Machine-learning estimates, not calculations

We ran ML-predicted r2SCAN+rVV10 on the Ru (0001)/Nb (110) interface and found that its work of separation is 5.46 J/m².

When the Pa (110)/LaGa₂ (101̄1) interface is calculated with ML-predicted r2SCAN+rVV10, the work of separation is 2.47 J/m².

We ran ML-predicted r2SCAN+rVV10 on the PtS₂ (0001)/ZnSiO₃ (110) interface and found that its work of separation is 0.37 J/m².

We ran ML-predicted r2SCAN+rVV10 on the BaSiO₃ (001)/BaS (100) interface and found that its work of separation is 0.79 J/m².

We ran ML-predicted r2SCAN+rVV10 on the LaS (100)/SrMg₂Bi₂ (0001) interface (remark: this method failed a lab check: work of separation) and found that its work of separation is 0.96 J/m².

We ran ML-predicted r2SCAN+rVV10 on the TiGe₂ (111)/Fe₃Al (100) interface and found that its work of separation is 3.39 J/m².

We ran ML-predicted r2SCAN+rVV10 on the Cu₃NbSe₄ (110)/AlGaAs₂ (112) [zincblende (110)] interface and found that its work of separation is 0.86 J/m².

When I-42d CuPN2(101) on I-42m Cu2CdSnTe4(001) is calculated with ML-predicted r2SCAN+rVV10, the work of separation is 1.47 J/m².

We ran ML-predicted r2SCAN+rVV10 on Cmcm NiB(110) on P4/mmm TiAlN2(110) [rock salt (100)] and found that its work of separation is 2.31 J/m².

When the MoSi₂ (110)/W₂B (001) interface is calculated with ML-predicted r2SCAN+rVV10, the work of separation is 5.22 J/m².

When P4mm BaTiO3(110) on Fddd Ag2SO4(001) is calculated with ML-predicted r2SCAN+rVV10, the work of separation is 1.02 J/m².

When Pm-3m YAg(110) on R-3m CaCN2(01-12) is calculated with ML-predicted r2SCAN+rVV10 (remark: this method failed a lab check: work of separation), the work of separation is 0.91 J/m².

When I-4 ZnGa2Te4(100) on R-3m CuRhO2(10-11) is calculated with ML-predicted r2SCAN+rVV10, the work of separation is 1.39 J/m².

We ran ML-predicted r2SCAN+rVV10 on the Co₂MnSi (110)/Co₂FeAl (111) interface and found that its work of separation is 4.32 J/m².

We ran ML-predicted r2SCAN+rVV10 on the CoAsS (100)/MgAl₂O₄ (100) interface and found that its work of separation is 1.59 J/m².

When the Tc (101̄0)/AlN (112̄0) interface is calculated with ML-predicted r2SCAN+rVV10 (remark: this method failed a lab check: work of separation), the work of separation is 2.52 J/m².

We ran ML-predicted r2SCAN+rVV10 on CoAl(110) on Si-ended La2SiO5(010) (X1 oxyorthosilicate structure) (remark: this method failed a lab check: a work of adhesion's change between two substrates) and found that its work of separation is 0.9 J/m².

We ran ML-predicted r2SCAN+rVV10 on the hexagonal MoTe₂ (0001)/K₂UO₄ (001) interface and found that its work of separation is 0.27 J/m².

When the Cu₂MgSiSe₄ (010)/NaCl (100) interface is calculated with ML-predicted r2SCAN+rVV10, the work of separation is 0.22 J/m².

When Ta₂B (101) (CuAl2 structure) with an Al (001) overlayer is calculated with ML-predicted r2SCAN+rVV10 (remark: this method has passed no lab check, and failed one on pairs that react), the work of separation is 4.05 J/m².

We ran ML-predicted r2SCAN+rVV10 on SnO (001) (litharge structure) with a Zr (0001) overlayer (remark: this method failed a lab check: a work of adhesion's change between two substrates) and found that its work of separation is 1.53 J/m².

We ran ML-predicted r2SCAN+rVV10 on Pm-3m Pd3Sn(100) on Fm-3m Ca(100) and found that its work of separation is 3.02 J/m².

We ran ML-predicted r2SCAN+rVV10 on the Ba₂SnO₄ (001)/RbGeI₃ (100) interface and found that its work of separation is 0.47 J/m².

We ran ML-predicted r2SCAN+rVV10 on the YPt₂ (111)/TaSb₂ (101̄) interface and found that its work of separation is 2.38 J/m².